Values estimated by a neural network:

[ML-r2SCAN+rVV10] film of P4_2/nmc HfO2(100) on Pm-3m NdHg(110) (remark: this method failed a lab check): work of interfacial separation = 2.1 J/m^2
[ML-r2SCAN+rVV10] film of P2_1 HfZrO4(001) [ferroelectric hafnia (100)] on C2/c ZrMo2O8(001), lattice match 2 (remark: this method failed a lab check): work of interfacial separation = 2.4 J/m^2
[ML-r2SCAN+rVV10] film of Pm-3m YPd3(110) on Immm Na2PtO2(001) (remark: this method failed a lab check): work of interfacial separation = 1.4 J/m^2
[ML-r2SCAN+rVV10] film of C2/m CuAl(001) on Fdd2 Sr3P4(100), lattice match 3 (remark: this method failed a lab check): work of interfacial separation = 1.7 J/m^2
[ML-r2SCAN+rVV10] film of I4_1md TaAs(001) on P6_3/mmc Ti2AlC(0001) (remark: this method failed a lab check): work of interfacial separation = 5.0 J/m^2
[ML-r2SCAN+rVV10] film of P4/nmm LiOH(001) on Ia-3 Sc2O3(100) (remark: this method failed a lab check): work of interfacial separation = 1.1 J/m^2
[ML-r2SCAN+rVV10] film of Pm-3m TbHg(100) on P4_2/mnm MgF2(110) (remark: this method failed a lab check): work of interfacial separation = 1.0 J/m^2
[ML-r2SCAN+rVV10] film of Pnma Sb2Se3(100) on Pnna BiTaO4(010) (remark: this method failed a lab check): work of interfacial separation = 0.3 J/m^2
[ML-r2SCAN+rVV10] film of P6_3/mmc Ti2GaN(0001) on R-3m RbTbS2(10-14) (remark: this method failed a lab check): work of interfacial separation = 1.4 J/m^2
[ML-r2SCAN+rVV10] Pbam PbZrO3(011) on I4/mmm HfH2(101) (remark: this method failed a lab check): work of interfacial separation = 1.7 J/m^2
[ML-r2SCAN+rVV10] Fm-3m LaMg3(110) on F-43m AlSb(110) (remark: this method failed a lab check): work of interfacial separation = 1.5 J/m^2
[ML-r2SCAN+rVV10] Fm-3m Mg2Si(110) on R-3c Al2O3(0001) (remark: this method failed a lab check): work of interfacial separation = 1.5 J/m^2
[ML-r2SCAN+rVV10] P4/nmm PrOBr(001) on P63mc CdSe(10-10) (remark: this method failed a lab check): work of interfacial separation = 0.2 J/m^2
[ML-r2SCAN+rVV10] P63/mmc Tl(10-10) on P-1 TiZrO4(101) [baddeleyite (-101)] (remark: this method failed a lab check): work of interfacial separation = 0.5 J/m^2
[ML-r2SCAN+rVV10] film of Pm-3m FeCo(110) on Fm-3m PtIn2(111) (remark: this method failed a lab check): work of interfacial separation = 2.4 J/m^2
[ML-r2SCAN+rVV10] film of P6_3/mmc Tl(0001) on Pmc2_1 ScAlN2(100) [wurtzite (11-20)] (remark: this method failed a lab check): work of interfacial separation = 0.9 J/m^2